Surrogate-model predictions

cubic TiC(100)/tetragonal Sr2TiO4(001) stack by ML-predicted r2SCAN+rVV10 (remark: this method failed a lab check: work of separation) => interface separation energy 0.77 J/m2
cubic Nb3Ge(100)/cubic Mo3Si(110) stack by ML-predicted r2SCAN+rVV10 => interface separation energy 4.8 J/m2
orthorhombic KO(110)/antifluorite Na2O(110) stack by ML-predicted r2SCAN+rVV10 => interface separation energy 0.55 J/m2
A15 Nb3Te(100)/rhombohedral BaTiF6(10-10) stack by ML-predicted r2SCAN+rVV10 (remark: this method failed a lab check: work of separation) => interface separation energy 0.77 J/m2
orthorhombic K2PtS2(011)/rhombohedral CaCN2(11-20) stack by ML-predicted r2SCAN+rVV10 => interface separation energy 0.8 J/m2
I-4 ZnIn2Te4(100) on F-43m ScPtSb(100) by ML-predicted r2SCAN+rVV10 => interface separation energy 1.11 J/m2
Pa-3 PdAs2(100) on Pa-3 RuSe2(100) by ML-predicted r2SCAN+rVV10 (remark: this method failed a lab check: work of separation) => interface separation energy 1.86 J/m2
Cmcm Fe3Al2Si4(001) on Pnma MoGe2(001) by ML-predicted r2SCAN+rVV10 => interface separation energy 3.96 J/m2
body-centered tetragonal In(001)/tetragonal Ta2Si(101) stack by ML-predicted r2SCAN+rVV10 => interface separation energy 2.39 J/m2
hexagonal CaAgP(10-10)/trigonal SnS2(0001) stack by ML-predicted r2SCAN+rVV10 => interface separation energy 0.75 J/m2
cubic MgRh2O4(100)/tetragonal PrOBr(001) stack by ML-predicted r2SCAN+rVV10 => interface separation energy 1.39 J/m2
cubic SrMg(111)/hexagonal AgCoO2(0001) stack by ML-predicted r2SCAN+rVV10 (remark: this method failed a lab check: work of separation) => interface separation energy 3.9 J/m2
La(111) on a WB(112) (α-MoB type) substrate by ML-predicted r2SCAN+rVV10 (remark: this method has passed no lab check, and failed one on pairs that react) => work of interfacial separation per unit area 3.23 J/m2
orthorhombic BaI2(100)/cubic ZnS(100) stack by ML-predicted r2SCAN+rVV10 => interface separation energy 0.91 J/m2
Cc BiScO3(010) on Pnma LaInO3(100) by ML-predicted r2SCAN+rVV10 => interface separation energy 2.08 J/m2
fcc Ag(111)/tetragonal VNi3(112) stack by ML-predicted r2SCAN+rVV10 => interface separation energy 3.03 J/m2